Predictions of a model fitted to DFT for known or invented materials (not simulated directly):

With ML-DFT-r2SCAN, we obtain for the CaMg2/Si(111) contact, with Zn segregated at the interface an interfacial energy of 0.01 J m-2. With ML-DFT-r2SCAN, we obtain for the ZrNi3/GaN(0001) contact an interfacial energy of 1.41 J m-2.